Every entry in this file is a machine-learned estimate of what the listed functional would return, not a calculated or measured result. Some random noise has been added.

The ML-predicted HSE06 hybrid DFT value of the pairing energy (neutral defects, positive if bound) for a Mo interstitial next to a Pt interstitial in gallium phosphide (GaP) is about 1.3 eV.
ML-predicted HSE06 hybrid DFT binding energy (positive if they attract) (between neutral defects) for the C<sub>i</sub>–W<sub>Al</sub> pair in rhombohedral LaAlO<sub>3</sub>: 3.0 eV.
For the binding energy of the complex (positive = bound) for neutral pair from neutral constituents for H on Se's site next to interstitial Pt in 2H-WSe2 (P63/mmc), the ML-predicted HSE06 hybrid DFT value is about 2.3 eV.
In the case of the Si–Nb complex (Si_O–Nb_Sn) in α-SnO, the binding energy of the complex (positive = bound) for neutral pair from neutral constituents from ML-predicted HSE06 hybrid DFT is 0.7 eV.
The ML-predicted HSE06 hybrid DFT data give the binding energy Eb for neutral defects (positive = bound) for substitutional antimony on the silicon site paired with interstitial zirconium (Sb_Si–Zrᵢ) in hafnon (hafnium(IV) silicate) as 2.3 eV.
